Rough figures, taken from calculations and perturbed at random.

Property: E(d = 4.02 Å) − E(nearest pair) for q = -4 (lowest found); system: C on O's site next to Sr on Hf's site in monoclinic HfO2 (P21/c); approximate r2SCAN value: -1.0 eV.
In approximate r²SCAN (VASP, relaxed, k points: 4), the ΔSBH for electrons associated with Ga for Ge in the film (site 13, with 8 Ti and 1 Si as neighbours) at a contact of amorphous Ti0.50(Si,Ge)0.50 on Si0.5Ge0.5, sample 3 is about 0.02 eV.
Within the approximate dielectric-dependent hybrid+SOC approximation, the VBO (β-Al0.75Ga1.25O3 relative to β-Ga2O3) for the junction between β-(Al0.375Ga0.625)2O3 and β-Ga2O3 on β-Al0.5Ga1.5O3(010) (remark: this method failed a lab check: barrier for holes) takes the value 0.1 eV.
The approximate r²SCAN+rVV10 with HSE06 band edges number for the p-type Schottky barrier height of rock-salt magnesium oxide (100) covered by D03 LaMg3(110) (remark: this method failed a lab check: a barrier's change between two metals on one substrate) is about 4.65 eV.
With approximate r2SCAN, the charge-state transition level (-/2-) referenced to the VBM for Al on Hf's site next to Ti on Hf's site in monoclinic HfO2 (P21/c) is 3.4 eV.
Our approximate r2SCAN estimate of the upper bound for the barrier height of long-range 3-D migration for Ca migration by the interstitial mechanism in GaN (P63mc, wurtzite, charge +2) is 1.27 eV.
